Formula & Space group & Functional & Remark & Estimated bandgap energy [eV] \\
\hline
K2Y2Bi2Te & I4/mmm & ML-HSE06 & - & 0.08 \\
La$_{2}$ZnSe & Cmcm & ML-HSE06 & - & 0.00 \\
Ni$_{2}$TiV$_{3}$(SbO$_{4}$)$_{6}$ & P1 & ML-HSE06 & - & 1.88 \\
Cs$_{3}$AsTe$_{3}$ & P6$_{3}$mc & ML-HSE06 & - & 1.74 \\
Ra$_{6}$SrTh(BO$_{3}$)$_{6}$ & R-3 & ML-PBE0 & - & 6.43 \\
Mn3Al20Ge2O40 & C2/m & ML-HSE06 & - & 3.22 \\
Hf$_{13}$Ti$_{15}$Bi$_{14}$ & Fmm2 & ML-HSE06 & - & 0.00 \\
Cs3TaO4 & Pnma & ML-HSE06 & - & 5.26 \\
BaMg$_{2}$Cl$_{6}$ & P2$_{1}$/c & ML-HSE06+D3 & - & 6.69 \\
K$_{3}$Sr$_{2}$Hg$_{2}$SbF$_{16}$ & C2/c & ML-HSE06 & - & 4.79 \\
Li$_{2}$Ca$_{6}$Mo$_{2}$ON$_{8}$ & P-1 & ML-HSE06 & - & 3.40 \\
K$_{2}$NaIn$_{3}$O$_{6}$ & R-3m & ML-HSE06 & - & 3.72 \\
ordered Cs$_{0.25}$K$_{0.5}$Li$_{0.25}$I$_{0.6}$Br$_{0.4}$ & R-3m & ML-HSE06 & - & 4.86 \\
V5Sb(PO4)6 & P1 & ML-HSE06 & - & 1.51 \\
C7H14O6 & C2 & ML-HSE06 & - & 6.81 \\
Ca$_{7}$AgZn$_{8}$O$_{16}$ & Pm & ML-G0W0 with spin-orbit coupling & - & 1.86 \\
VNi5Rh6 & Cmmm & ML-HSE06 & - & 0.00 \\
Sn$_{4}$Sb$_{2}$RhO$_{6}$F$_{14}$ & P1 & ML-HSE06 & - & 1.91 \\
CsScCoSb & F-43m & ML-HSE06 & - & 1.12 \\
Eu$_{3}$In$_{2}$As$_{4}$ & C2/c & ML-HSE06 & - & 0.53 \\
CaMn$_{3}$P$_{2}$ & C2/m & ML-HSE06 & - & 0.00 \\
CaHg$_{2}$ZnSe$_{4}$ & Cmcm & ML-HSE06 & - & 1.25 \\
CuNi$_{4}$S$_{8}$ & F-43m & ML-HSE06 & - & 0.00 \\
Cu$_{2}$AlBS$_{4}$ & I-4 & ML-HSEsol & - & 3.01 \\
Pb(OH)I & Pnma & an ML model of an optimally tuned hybrid with spin-orbit coupling & - & 3.85 \\
Au$_{2}$GeS$_{3}$ & Cmc2$_{1}$ & ML-HSE06 & - & 1.86 \\
Cs$_{3}$Ca$_{2}$F$_{7}$ & P4/mmm & ML-HSE06 & - & 8.35 \\
Hg3In2Se6 & R3 & ML-HSE06 & - & 0.97 \\
Sr2LaGaO5 & Fmmm & ML-G0W0 with spin-orbit coupling & - & 5.46 \\
Pr$_{3}$CrO$_{7}$ & Cmcm & ML-HSE06 & 4f levels left out & 1.48 \\
Gd2Mg4Fe2Si3O16 & Fdd2 & ML-HSE06 & - & 4.02 \\
Rb3AuH4 & Pmmn & ML-HSE06 & - & 2.88 \\